1. Zn3Mo2O9(101) [P2_1/m]/Ba2CaWO6(110) [I4/m] junction: ML-r2SCAN+rVV10 (remark: this method failed a lab check) work of separation 1.2 J/m²
2. VN(100) [Fm-3m]/InP(100) [F-43m] junction: ML-r2SCAN+rVV10 (remark: this method failed a lab check) work of separation 1.1 J/m²
3. LaZn(110) [Pm-3m]/CuInS2(110) [I-42d] junction: ML-r2SCAN+rVV10 (remark: this method failed a lab check) work of separation 2.1 J/m²
4. SnF4(001) [I4/mmm]/SiC(110) [F-43m] junction: ML-r2SCAN+rVV10 (remark: this method failed a lab check) work of separation 1.6 J/m²
5. Co2Al9(001) [P2_1/c]/BN(0001) [P6_3/mmc] junction: ML-r2SCAN+rVV10 (remark: this method failed a lab check) work of separation 0.3 J/m²
6. MnO2(101) [P4_2/mnm]/BN(0001) [P6_3/mmc] junction: ML-r2SCAN+rVV10 (remark: this method failed a lab check) work of separation 0.4 J/m²
7. PrOI(001) [P4/nmm]/MoTe2(0001) [P6_3/mmc] junction: ML-r2SCAN+rVV10 (remark: this method failed a lab check) work of separation 0.2 J/m²
8. ScN(100) [Fm-3m]/Sr2TiO4(110) [I4/mmm] junction: ML-r2SCAN+rVV10 (remark: this method failed a lab check) work of separation 0.9 J/m²
9. R-3m NaInS2(10-14) on P-4m2 InGaP2(100) [zincblende (110)]: ML-r2SCAN+rVV10 (remark: this method failed a lab check) work of separation 0.7 J/m²
10. PtCoO2(0001) [R-3m]/BeO2H2(001) [P2_12_12_1] junction: ML-r2SCAN+rVV10 (remark: this method failed a lab check) work of separation 2.1 J/m²
11. VRh3(100) [Pm-3m]/Pt2Si(101) [I4/mmm] junction: ML-r2SCAN+rVV10 (remark: this method failed a lab check) work of separation 3.8 J/m²
12. Ba4Sb2O(001) [I4/mmm]/KF(100) [Fm-3m] junction: ML-r2SCAN+rVV10 (remark: this method failed a lab check) work of separation 0.4 J/m²
13. V(110) [Im-3m]/CeO2(110) [Fm-3m] junction: ML-r2SCAN+rVV10 (remark: this method failed a lab check) work of separation 3.3 J/m²
14. Xe(110) [Fm-3m]/YSe(100) [Fm-3m] junction: ML-r2SCAN+rVV10 (remark: this method failed a lab check) work of separation 0.2 J/m²
15. KYS2(0001) [R-3m]/Sb2Te(0001) [P-3m1] junction: ML-r2SCAN+rVV10 (remark: this method failed a lab check) work of separation 0.3 J/m²
16. Y2SiO5(11-1) [C2/c]/SnSe(100) [Pnma] junction: ML-r2SCAN+rVV10 (remark: this method failed a lab check) work of separation 0.6 J/m²